Machine-learning estimates for materials that may not exist.

Compound, Theory, Remark, Formation energy [eV/atom]
amorphous Si61Sr39 oxide, ML-r²SCAN, a learned potential made the glass, -3.10
amorphous Ge69Ta31 oxide, ML-r²SCAN, a learned potential made the glass, -2.39
non-crystalline Sr₀.₇Si₀.₂₆La₀.₀₄O₁.₂₈, ML-r²SCAN, a learned potential made the glass, -3.14
amorphous Sb97Sc3 oxide, ML-r²SCAN, a learned potential made the glass, -1.80
amorphous Si94Ta6 oxynitride with 29% N, ML-r²SCAN, a learned potential made the glass, -2.26
non-crystalline Ge₀.₁₈Sb₀.₄₈S₀.₃₄, ML-r2SCAN+D3, a learned potential made the glass, -0.07
amorphous Ti55Ge26La19 oxide, ML-r²SCAN, a learned potential made the glass, -2.87
non-crystalline Si₀.₆₉Ta₀.₁₉Sr₀.₁₂O₁.₉₇₅, ML-r²SCAN, a learned potential made the glass, -2.98
non-crystalline Al₀.₃₄Ge₀.₃La₀.₂₁Y₀.₁₅O₁.₆₅, ML-r²SCAN, a learned potential made the glass, -3.04
non-crystalline Si₀.₅₂As₀.₁₄S₀.₃₄, ML-r2SCAN+D3, a learned potential made the glass, -0.30
amorphous Mg60Al28Si8Ti4 oxide, ML-r²SCAN, a learned potential made the glass, -2.95
non-crystalline Ge₀.₂₇Si₀.₀₉Sb₀.₀₆Te₀.₁₈S₀.₄, ML-r2SCAN+D3, a learned potential made the glass, -0.23
"non-crystalline silicon magnesium oxynitride (Mg/(Si+Mg) = 0.12, N/(N+O) = 0.12)", ML-r²SCAN, a learned potential made the glass, -2.64
amorphous Sr42Si36La12Sc10 oxide, ML-r²SCAN, a learned potential made the glass, -3.30
amorphous Al73Sc15Si12 oxide, ML-r²SCAN, a learned potential made the glass, -3.18
amorphous As95Mg5 oxide, ML-r²SCAN, a learned potential made the glass, -1.82